## HfAl3 on top of GaN(0001)
ML-r2SCAN with HSE06 band edges results
remark: this method failed a lab check
Schottky barrier to the conduction band: 0.29 eV

## TiN(100)/1L-WS2
ML-r2SCAN+rVV10 results
rigid work of separation: 0.66 J m-2

## amorphous B64Lu36 oxide
ML-r2SCAN with HSE06's shift results
remark: a learned potential made the glass; this method failed a lab check
predicted Tauc optical gap: 6.53 eV

## monolayer h-BN on TaC(100)
ML-r2SCAN+rVV10 results
rigid work of separation: 0.42 J m-2

## CaPtF6 (P-31c), neutral F vacancy, F-rich
ML-r2SCAN meta-GGA results
formation energy E_f: 3.59 eV

## Gd3BiO3(100)/LiF(100)
ML-r2SCAN+rVV10 with HSE06 band edges results
remark: 4f levels left out
valence-band offset (Gd3BiO3 minus LiF): 7.04 eV

## amorphous B41Se59 (at.%)
ML-r2SCAN with HSE06's shift results
remark: a learned potential made the glass; this method failed a lab check
predicted Tauc optical gap: 2.59 eV

## CsNa2CuAg2Sb2 (#12), neutral Ag vacancy (VAg), under silver-rich conditions
ML-r2SCAN+rVV10 results
formation energy E_f: 0.72 eV